{"compound": "PbSbF7", "space_group": "P21, #4", "system": "neutral V_Pb defect, Pb-rich regime", "method": "ML-r2SCAN", "formation energy [eV]": 9.35}
{"compound": "RhSbP", "space_group": "P21/c", "system": "neutral P vacancy, P-rich", "method": "ML-r2SCAN", "formation energy [eV]": 2.90}
{"compound": "Sc2In3Sb2PbO12", "space_group": "P1, #1", "system": "neutral V_Sc defect, Sc-rich regime", "method": "ML-r2SCAN", "formation energy [eV]": 7.17}
{"compound": "GaSc15Si7O38", "space_group": "Pnnm, #58", "system": "neutral V_O defect, O-rich regime", "method": "ML-r2SCAN", "formation energy [eV]": 5.15}
{"compound": "ZrCdO3", "space_group": "R-3, #148", "system": "neutral V_O defect, O-rich regime", "method": "ML-r2SCAN", "formation energy [eV]": 5.02}
{"compound": "Hf2GeC", "space_group": "Cmcm, #63", "system": "neutral V_C defect, C-rich regime", "method": "ML-r2SCAN", "formation energy [eV]": 2.52}
{"compound": "IrLaSi", "space_group": "P63/mmc, #194", "system": "neutral V_Ir defect, Ir-rich regime", "method": "ML-r2SCAN", "formation energy [eV]": 1.74}
{"compound": "Zr8FeCo24Cu3", "space_group": "Pm", "system": "neutral Co vacancy, Co-rich", "method": "ML-r2SCAN", "formation energy [eV]": 1.16}
{"compound": "ErNiSi2", "space_group": "Cmcm", "system": "neutral Er vacancy, Er-rich", "method": "ML-r2SCAN", "formation energy [eV]": 4.49}
{"compound": "RhSc4N", "space_group": "P4/mcc, #124", "system": "neutral V_Rh defect, Rh-rich regime", "method": "ML-r2SCAN", "formation energy [eV]": 2.95}
{"compound": "Ti19S20", "space_group": "Cm", "system": "neutral S vacancy, S-rich", "method": "ML-r2SCAN+rVV10", "formation energy [eV]": 4.02}
{"compound": "CrAl3O6", "space_group": "R-3, #148", "system": "neutral V_O defect, O-rich regime", "method": "ML-r2SCAN", "formation energy [eV]": 6.34}
{"compound": "HgGeS", "space_group": "Pmmn", "system": "neutral S vacancy, S-rich", "method": "ML-HSE06", "formation energy [eV]": 1.75}
{"compound": "PbNb2N", "space_group": "P63/mmc, #194", "system": "neutral V_N defect, N-rich regime", "method": "ML-r2SCAN", "formation energy [eV]": 2.45}
{"compound": "Mo2GdCsO8", "space_group": "P2/c, #13", "system": "neutral V_O defect, O-rich regime", "method": "ML-r2SCAN", "formation energy [eV]": 4.60}
{"compound": "ScZrGe", "space_group": "P-62m", "system": "neutral Sc vacancy, Sc-rich", "method": "ML-r2SCAN", "formation energy [eV]": 2.68}